Estimated by a model fitted to DFT

monoclinic HfO2, pair made of a vanadium interstitial defect and a Lu substitutional on Hf; surrogate HSE06; E_bind for neutral pair from neutral constituents (positive if bound) 3.97 eV
alpha-quartz GeO2, complex of one Ga atom in place of a host Ge atom and Ti occupying one Ge site at nearest-neighbour separation; ML-predicted HSE06; binding energy (positive if they attract) (Fermi level at mid-gap) 0.01 eV